ML estimates for possibly hypothetical materials (not simulated directly).

We ran ML-r²SCAN+rVV10 with HSE06 band edges on a GeO2(10-11) (P3121)/NiTiO3(10-11) (R-3) heterostructure and found that its valence band step from NiTiO3 to GeO2 is -1.53 eV.
When 4H SiC(11-20) on I-43d Bi4Si3O12(110) is calculated with ML-r²SCAN+rVV10 with HSE06 band edges, the valence band step from Bi4Si3O12 to SiC is 1.61 eV.
We ran ML-r²SCAN+rVV10 with HSE06 band edges on a K2SO4(010) (Pnma)/CuInTe2(001) (I-42d) heterostructure and found that its valence band step from CuInTe2 to K2SO4 is -3.24 eV.
When F-43m ZnS(100) on Fm-3m BaF2(110), fit 2 is calculated with ML-r²SCAN+rVV10 with HSE06 band edges, the valence band step from BaF2 to ZnS is 4.13 eV.
When a TiCoSb(100) (F-43m)/BaAu2P4(001) (Fddd) heterostructure is calculated with ML-r²SCAN+rVV10 with HSE06 band edges, the valence band step from BaAu2P4 to TiCoSb is -0.39 eV.
When a Sc2O3(110) (Ia-3)/InS(010) (Pnnm) heterostructure is calculated with ML-r²SCAN+rVV10 with HSE06 band edges, the valence band step from InS to Sc2O3 is -2.09 eV.
When a PbS(100) (Fm-3m)/Ga2AsP(001) (P-4m2) [zincblende (100)] heterostructure is calculated with ML-r²SCAN+rVV10 with HSE06 band edges, the valence band step from Ga2AsP to PbS is -0.15 eV.
We ran ML-r²SCAN+rVV10 with HSE06 band edges on a PbTiO3(100) (P4mm)/ZrO2(110) (Fm-3m) heterostructure and found that its valence band step from ZrO2 to PbTiO3 is 0.92 eV.
We ran ML-r²SCAN+rVV10 with HSE06 band edges on an YN(100) (Fm-3m)/RuAl2(111) (Fddd) heterostructure, lattice match 2 and found that its valence band step from RuAl2 to YN is -1.59 eV.
We ran ML-r²SCAN+rVV10 with HSE06 band edges on a SiO2(101) (P41212)/AgIn5Se8(001) (P-42m) heterostructure and found that its valence band step from AgIn5Se8 to SiO2 is -3.15 eV.
When Pnma Sr2Si(100) on Fm-3m Li2O(111) is calculated with ML-r²SCAN+rVV10 with HSE06 band edges, the valence band step from Li2O to Sr2Si is 3.67 eV.
When an InGaAs2(100) (P-4m2) [zincblende (110)]/CdS(0001)B (P63mc) heterostructure, lattice match 2 is calculated with ML-r²SCAN+rVV10 with HSE06 band edges, the valence band step from CdS to InGaAs2 is 1.40 eV.
We ran ML-r²SCAN+rVV10 with HSE06 band edges on a ZnF2(100) (P42/mnm)/Mg2Ge(110) (Fm-3m) heterostructure and found that its valence band step from Mg2Ge to ZnF2 is -5.25 eV.
When a SiC2N4(111) (Pn-3m)/NaCl(110) (Fm-3m) heterostructure is calculated with ML-r²SCAN+rVV10 with HSE06 band edges, the valence band step from NaCl to SiC2N4 is 1.11 eV.
We ran ML-r²SCAN+rVV10 with HSE06 band edges on a Cs2GeF6(111) (Fm-3m)/Ca3BiN(110) (Pm-3m) heterostructure and found that its valence band step from Ca3BiN to Cs2GeF6 is -7.25 eV.
We ran ML-r²SCAN+rVV10 with HSE06 band edges on a RbN3(001) (I4/mcm)/InSe(0001) (P-6m2) heterostructure and found that its valence band step from InSe to RbN3 is -0.68 eV.
When Fm-3m CaO(100) on I222 Ag2BaSnSe4(001) is calculated with ML-r²SCAN+rVV10 with HSE06 band edges, the valence band step from Ag2BaSnSe4 to CaO is -1.24 eV.
We ran ML-r²SCAN+rVV10 with HSE06 band edges on a Ho2O2Se(0001) (P-3m1)/Sr3Sn2O7(100) (Cmcm) heterostructure (remark: 4f levels left out) and found that its valence band step from Sr3Sn2O7 to Ho2O2Se is 2.49 eV.
When R-3c GaF3(11-20) on I-42d CuGaSe2(101) is calculated with ML-r²SCAN+rVV10 with HSE06 band edges, the valence band step from CuGaSe2 to GaF3 is -6.05 eV.
When a Si3N4(10-10) (P31c)/Xe(110) (Fm-3m) heterostructure, lattice match 2 is calculated with ML-r²SCAN+rVV10 with HSE06 band edges, the valence band step from Xe to Si3N4 is 1.35 eV.
When a PtS2(0001) (P-3m1)/CaMg2N2(0001) (P-3m1) heterostructure is calculated with ML-r²SCAN+rVV10 with HSE06 band edges, the valence band step from CaMg2N2 to PtS2 is -0.39 eV.
We ran ML-r²SCAN+rVV10 with HSE06 band edges on a ZnAs(010) (Pbca)/BaAu2P4(001) (Fddd) heterostructure and found that its valence band step from BaAu2P4 to ZnAs is 0.10 eV.
When R-3m GeSb2Te4(0001) on I-42d CuGaS2(101) is calculated with ML-r²SCAN+rVV10 with HSE06 band edges, the valence band step from CuGaS2 to GeSb2Te4 is 0.65 eV.
We ran ML-r²SCAN+rVV10 with HSE06 band edges on Pnna BiNbO4(010) on I4/mmm BaO2(001) and found that its valence band step from BaO2 to BiNbO4 is -0.53 eV.
We ran ML-r²SCAN+rVV10 with HSE06 band edges on a GaN(10-10) (P63mc)/PrAlO3(11-20) (R-3c) heterostructure, lattice match 2 (remark: 4f levels left out) and found that its valence band step from PrAlO3 to GaN is 1.73 eV.
We ran ML-r²SCAN+rVV10 with HSE06 band edges on an AlP(110) (F-43m)/CdCN2(01-12) (R-3m) heterostructure and found that its valence band step from CdCN2 to AlP is 0.93 eV.
When P-3m1 PtS2(0001) on P42/mnm SnO2(100), fit 2 is calculated with ML-r²SCAN+rVV10 with HSE06 band edges, the valence band step from SnO2 to PtS2 is 2.85 eV.
We ran ML-r²SCAN+rVV10 with HSE06 band edges on a SiGe(110) (F-43m)/ZnS(0001)A (P63mc) [4H polytype] heterostructure and found that its valence band step from ZnS to SiGe is 1.75 eV.
When a SrAl4O7(100) (C2/c)/SiO2(110) (I-42d) heterostructure is calculated with ML-r²SCAN+rVV10 with HSE06 band edges, the valence band step from SiO2 to SrAl4O7 is 1.87 eV.
We ran ML-r²SCAN+rVV10 with HSE06 band edges on R-3m KLaO2(0001) on Imma MgB7(011) and found that its valence band step from MgB7 to KLaO2 is 0.41 eV.
When a MgAl2Se4(0001) (R-3m)/SnSe(010) (Cmcm) heterostructure is calculated with ML-r²SCAN+rVV10 with HSE06 band edges, the valence band step from SnSe to MgAl2Se4 is -1.11 eV.
When a Cu2O(110) (Pn-3m)/YCrO3(110) (Pnma) heterostructure is calculated with ML-r²SCAN+rVV10 with HSE06 band edges, the valence band step from YCrO3 to Cu2O is 1.51 eV.